Machine-learning estimates for real and hypothetical materials (not calculations).

Au2Ga/AlGaSb2(110) metal-semiconductor junction; ML-r²SCAN; interface energy 0.27 J/m²
Mg2Cu/diamond(111) metal-semiconductor junction; ML-r²SCAN; interface energy 3.15 J/m²
La3Se4/Si(100) metal-semiconductor junction, with segregated Pd; ML-r²SCAN; interface energy 0.60 J/m²
ZrPt3/3C-SiC(110) metal-semiconductor junction; ML-r²SCAN; interface energy 1.70 J/m²
Mg2Au on AlSb(001); ML-r²SCAN; interface energy 0.49 J/m²
ZrAs on Si(001); ML-r²SCAN; interface energy 1.12 J/m²
NiAl on β-Ga2O3(-201); ML-r²SCAN; interface energy -1.74 J/m²
IrGa/Ga2AsP(110) metal-semiconductor junction; ML-r²SCAN; interface energy 0.76 J/m²